Sn(TaO3)2 (space group P21/c)
functional: ML-r2SCAN + SOC
valence-band spin splitting Δv: 0.00 meV

tetragonal Ba2Ca2Mg3Nb3Ni3Rh3 (space group P4/mmm, No. 123)
functional: ML-r²SCAN
single-crystal elastic constant C11: 128 GPa

monoclinic Ca2Si2Ir (space group Pc, No. 7)
functional: ML-r²SCAN
mean atomic volume: 20.7 Å^3/atom

hexagonal ordered Sr0.5Ca0.5Sn3 (space group P-6m2, No. 187)
functional: ML-r²SCAN
ρ: 6.06 g/cc

monoclinic BaTi3Sn3 (space group P2_1/m, No. 11)
functional: ML-r²SCAN
rms electron group velocity at EF: 2.13 ×10⁵ m/s

Ca3CoAg2RhN (space group Pm)
functional: ML-r²SCAN
interband imaginary permittivity ε″ at 3 eV: 7.04

CaY3Zn2Cr6Ni12 (space group P4/mbm)
functional: ML-r²SCAN
saturation magnetisation μ_0M_s: 0.012 T

trigonal BTiSbO6 (space group P-31c, No. 163)
functional: ML-r²SCAN
vibrational Helmholtz energy A_vib at 298 K: 74 meV/atom